ML estimates for known or invented materials (not first-principles results)

ML-r2SCAN with HSE06 band edges run on TiMnO₄ (titanium manganese oxide) (I-4m2), nitrogen on the oxygen site (remark: further charges may be stable) finished: trap level E_t − E_v (0/−1) = 1.61 eV